Estimates for ideal, clean interfaces

* NdGa₂(101̄2)/ZrAl₃(001) interface: ML-estimated r²SCAN+rVV10 ideal work of separation 2.3 J m⁻²
* Ta₂Ni(110)/Na₃As(101̄0) interface: ML-estimated r²SCAN+rVV10 (remark: this method failed a lab check: work of separation) ideal work of separation 1.8 J m⁻²